Estimated by a model fitted to DFT

TaSb2(001) (C2/m) on top of CaSb2O6(11-20) (P-31m) was studied in estimated r²SCAN+rVV10 (remark: this method failed a lab check: work of separation), where its work of separation equals 4.06 J/m².
Within estimated r²SCAN+rVV10, P-4m2 AlGaAs2(100) [zincblende (110)] on F-43m BP(110) is found to have a work of separation of 1.51 J/m².
Within estimated r²SCAN+rVV10, FePt(001) (P4/mmm) on top of RuO2(110) (P42/mnm) is found to have a work of separation of 3.33 J/m².
Pm-3m ScAl3(100) on Pbam PbZrO3(001) was studied in estimated r²SCAN+rVV10 (remark: this method failed a lab check: work of separation), where its work of separation equals 1.81 J/m².
Within estimated r²SCAN+rVV10, PaAs(100) (Fm-3m) on top of Ni3S2(10-11) (R32) is found to have a work of separation of 2.39 J/m².
Within estimated r²SCAN+rVV10, I4/mcm Zr2Ni(101) on Pnnm In4Se3(010) (remark: this method failed a lab check: work of separation) is found to have a work of separation of 1.99 J/m².
Within estimated r²SCAN+rVV10, P-3m1 Ag2F(10-10) on I4/mmm Pt2Si(112) is found to have a work of separation of 1.97 J/m².
Within estimated r²SCAN+rVV10, InN(11-20) (P63mc) on top of Na3AgO2(110) (Ibam) is found to have a work of separation of 1.3 J/m².
Within estimated r²SCAN+rVV10, Ni3S2(01-12) (R32) on top of TiIr3(110) (Pm-3m) is found to have a work of separation of 4.64 J/m².
P6/mmm NbB2(10-11) on Fm-3m CoSi2(111) was studied in estimated r²SCAN+rVV10, where its work of separation equals 2.59 J/m².
AuSn4(001) (Ccce) on top of Hf3Al3C5(0001) (P63/mmc) was studied in estimated r²SCAN+rVV10, where its work of separation equals 1.92 J/m².
P42/mnm RuO2(110) on Pm-3m TmAu(110) was studied in estimated r²SCAN+rVV10, where its work of separation equals 3.8 J/m².
Gd2Ti2O7(100) (Fd-3m) on top of CaO2(001) (I4/mmm) was studied in estimated r²SCAN+rVV10, where its work of separation equals 0.96 J/m².
Within estimated r²SCAN+rVV10, NaBr(110) (Fm-3m) on top of BaTiO3(100) (Amm2) is found to have a work of separation of 0.8 J/m².
Within estimated r²SCAN+rVV10, Ti5Te4(110) (I4/m) on top of NbB(001) (Cmcm) is found to have a work of separation of 1.74 J/m².
Within estimated r²SCAN+rVV10, Pnma Ru2Si(001) on Cmcm TiSi2(010) is found to have a work of separation of 4.02 J/m².
Si3N4(10-10) (P63/m) on top of BaZnF4(110) (Cmc21) was studied in estimated r²SCAN+rVV10, where its work of separation equals 1.69 J/m².
NdOBr(001) (P4/nmm) on top of ZnFe2O4(100) (Fd-3m) was studied in estimated r²SCAN+rVV10, where its work of separation equals 1.07 J/m².
Li(110) (Im-3m) on top of Al2O3(0001) (R-3c) was studied in estimated r²SCAN+rVV10 (remark: this method failed a lab check: work of separation), where its work of separation equals 2.11 J/m².
YbIn(110) (Pm-3m) on top of Pt2Si3(0001) (P63/mmc) was studied in estimated r²SCAN+rVV10, where its work of separation equals 2.66 J/m².
Within estimated r²SCAN+rVV10, Mn2Au(001) (I4/mmm) on top of Nb3Au(100) (Pm-3n) is found to have a work of separation of 3.68 J/m².
KHoS2(10-14) (R-3m) on top of BaSnO3(100) (Pm-3m) was studied in estimated r²SCAN+rVV10, where its work of separation equals 1.91 J/m².
Pnma PtGe(101) on P42/mnm CoGa3(111) was studied in estimated r²SCAN+rVV10, where its work of separation equals 2.26 J/m².
Cmcm ZrGe2(021) on P4/mmm PdHg(110) was studied in estimated r²SCAN+rVV10, where its work of separation equals 1.87 J/m².